Formula & Space group & Theory & Room-temperature resistivity [uOhm cm] \\
\hline
SrSc$_2$In$_9$ & #99 & ML-DFT-PBEsol & 21.3 \\
Cu2ZnO4 & P3m1 & ML-DFT-r2SCAN & 60 \\
Sc3Se4 & C2/m & ML-DFT-r2SCAN & 39.1 \\
Hf$_2$InC (hafnium indium carbide) & #194 & ML-DFT-PBEsol & 11.6 \\
Cu7Al & Fm-3m & ML-DFT-r2SCAN & 3.68 \\
NdNiAl & P-62m & ML-DFT-r2SCAN & 65 \\
ScGa & I41/amd & ML-DFT-r2SCAN & 51 \\
CaZnCu$_2$Sb$_2$ & #164 & ML-DFT-r2SCAN & 49 \\